Values estimated by a neural network (not simulated directly):

[ML-r2SCAN+rVV10] glassy SiBMgGeOx (Si:B:Mg:Ge = 54:21:14:11) (remark: a learned potential made the glass): Young's modulus = 58 GPa